tetragonal Th2Li [No. 140], (1 0 3) face by ML-r²SCAN -> surface formation energy 1.03 J/m2
tetragonal RuCu2Fe7 [No. 128], (1 0 1) face by ML-r²SCAN -> surface formation energy 2.32 J/m2
trigonal Bi2SeS2 [No. 150], (10-10) face by ML-r²SCAN -> surface formation energy 0.28 J/m2
trigonal Y7Al2ZrO4 [No. 164], (10-13) face by ML-r²SCAN -> surface formation energy 1.18 J/m2
trigonal Ca2H3Cl [No. 164], (11-21) face by ML-r²SCAN -> surface formation energy 0.51 J/m2
orthorhombic NaCd(BF4)(SO4) [No. 59], (1 0 1) face by ML-r²SCAN -> surface formation energy 0.27 J/m2
tetragonal ScCoAs2 [No. 129], (1 1 2) face by ML-r²SCAN -> surface formation energy 1.01 J/m2
Ir4BeAl3 [P4/mmm], (101) surface by ML-r²SCAN -> surface formation energy 2.82 J/m2
trigonal Ti4Sn2BN [No. 164], (01-13) face by ML-r²SCAN -> surface formation energy 1.59 J/m2
tetragonal BaAg2In6 [No. 123], (1 1 0) face by ML-r²SCAN -> surface formation energy 0.55 J/m2
tetragonal Mg2Ga4Al [No. 139], (1 0 5) face by ML-r²SCAN -> surface formation energy 0.82 J/m2
HfPd6Rh3Au14 [Pm], (10-1) surface by ML-r²SCAN -> surface formation energy 1.32 J/m2